## BaTeO4 (P21/c)
ML-HSE results
electronic dielectric constant: 3.18

## NiPd5Al2 (Pbam)
ML-r²SCAN results
compression modulus: 180 GPa

## CaEu<sub>2</sub>Ga (P4/mmm)
ML-r2SCAN+rVV10 results
formation energy from the elements: -0.27 eV atom⁻¹

## HfO<sub>24</sub>Sn<sub>11</sub> (Pmmm)
ML-r²SCAN results
average lattice thermal conductivity κ<sub>L</sub> at room temperature without isotope scattering (Boltzmann transport equation, r2SCAN): 30.4 W/(m K)

## GaIrMg<sub>21</sub>Ni<sub>15</sub>Y<sub>14</sub> (Cmmm)
ML-HSE results
predicted band-gap energy: 0.00 eV

## IPrTe (Pmmn), H<sub>i</sub>
an ML model of the study of a defect (r2SCAN+rVV10, against HSE06's band edges) results
remark: further charges may be stable
E<sub>form</sub> (mid-gap Fermi level, growth conditions favoring the defect): 1.68 eV

## SrCaAsF (P4/nmm), As on F's site
ML-HSE results
remark: further charges may be stable
acceptor ionization energy (0/-): 1.62 eV

## cubic BeSe(110) on hexagonal MoTe<sub>2</sub>(0001)
ML-r2SCAN+rVV10 results
remark: this method failed a lab check
work of separation: 0.25 J/m^2

## Bi (bismuth) (R-3m), dilute Ti impurity
ML-r2SCAN+rVV10 results
solution energy relative to the elemental solute: 1.36 eV

## N<sub>2</sub>SiTi<sub>3</sub> (P6<sub>3</sub>/mmc)
ML-r²SCAN results
r2SCAN plasma frequency: 3.30 eV

## Au3Ta on amorphous Al2O3
ML-r²SCAN results
remark: a learned potential made the glass; this method failed a lab check
Φ<sub>m</sub>,eff: 4.58 eV

## RhMo2O6 (P42/mnm)
ML-r²SCAN results
predicted band-gap energy: 0.00 eV

## C<sub>6</sub>H<sub>11</sub>N<sub>3</sub>O<sub>3</sub> (0 0 1) surface (P2<sub>1</sub>)
ML-r²SCAN results
surface formation energy: 0.13 J/m^2

## Sr4Pd (I4/mmm)
ML-r²SCAN results
shear modulus: 10.4 GPa

## CaO<sub>2</sub>Pt (1 1 0) surface (P4/mbm), from the bulk band edges
ML-r²SCAN results
E<sub>vac</sub> − E<sub>VBM</sub>: 3.11 eV

## glassy C<sub>0.45</sub>Si<sub>0.29</sub>N<sub>0.18</sub>O<sub>0.08</sub> (2.484 g/cm3)
ML-r2SCAN+rVV10 results
remark: a learned potential made the glass
formation energy per atom: -0.32 eV atom⁻¹

## ZnRe<sub>2</sub>O<sub>8</sub> (zinc perrhenate) (P-3m1)
ML-G0W0 with spin-orbit coupling results
predicted band-gap energy: 6.73 eV

## (V,Te)O<sub>x</sub>-inserted amorphous SiO<sub>2</sub>/HfO<sub>2</sub> (inserted cations: 75% V, 25% Te)
ML-r²SCAN results
remark: a learned potential made the glass; this method failed a lab check; the HfO2 is largely crystalline
V<sub>t</sub> shift: -0.474 V

## orthorhombic CaCl<sub>2</sub>(100) on tetragonal SrAu<sub>2</sub>O<sub>4</sub>(110)
ML-r2SCAN+rVV10 results
remark: this method failed a lab check
work of separation: 1.21 J/m^2

## monoclinic La<sub>2</sub>Si<sub>2</sub>O<sub>7</sub>(011) on top of cubic CdS(100)
ML-r2SCAN+rVV10 with HSE06 band edges results
VBO (film − the substrate): -1.36 eV

## O<sub>3</sub>RaSi (P2<sub>1</sub>2<sub>1</sub>2<sub>1</sub>)
ML-r²SCAN results
average linear thermal expansivity at room temperature: 12.3 ×10⁻⁶ K⁻¹

## β-Al0.25In0.25Ga1.5O3/β-Al1.5In0.25Ga0.25O3 on β-Al0.75Ga1.25O3(001)
an ML model of a dielectric-dependent hybrid + spin-orbit coupling results
remark: this method failed a lab check
VBO (first layer − the second layer): 0.32 eV

## amorphous Hf0.9Ca0.1O1.16N0.5 on 4H-SiC
ML-r2SCAN with hybrid band edges results
remark: a learned potential made the glass; this method failed a lab check
electron barrier height: 0.17 eV

## glassy Sc<sub>0.81</sub>Zr<sub>0.19</sub>O<sub>1.59</sub>
ML-r²SCAN results
remark: a learned potential made the glass
static relative permittivity: 21.4

## Br<sub>4</sub>I<sub>5</sub>Rb<sub>2</sub>ReTm (I4/m)
ML-r2SCAN+rVV10 results
electron effective mass: 4.8 mₑ

## NaSrAsO4 (R-3)
ML-r2SCAN+U and HSE06 results
low-frequency dielectric constant: 9.2

## AlAs/InP, coherently strained to (001)-oriented GaAs
ML-HSE06 + spin-orbit coupling results
remark: this method failed a lab check
VBO (first layer − the second layer): -0.25 eV

## CrO<sub>6</sub>SnTa (P4<sub>2</sub>nm)
ML-r2SCAN+U results
hole effective mass: 8.5 mₑ

## O<sub>12</sub>P<sub>3</sub>Rh<sub>2</sub> (R-3c)
ML-r2SCAN+U results
formation energy from the elements: -1.73 eV atom⁻¹

## In<sub>0.0625</sub>Al<sub>0.9375</sub>As<sub>0.6875</sub>P<sub>0.3125</sub>/In<sub>0.1875</sub>Ga<sub>0.8125</sub>As<sub>0.1875</sub>Sb<sub>0.8125</sub>, coherently strained to (001)-oriented GaSb
ML-HSE06 + spin-orbit coupling results
remark: this method failed a lab check
CBO (second layer − the first layer): 0.00 eV

## Tm5Bi8 (P-1), (001) surface
ML-r²SCAN results
vacuum work function: 4.19 eV

## GdPaZr4O12 (C2/m)
ML-r²SCAN results
remark: without LO-TO splitting
top zone-centre optical mode: 735 cm-1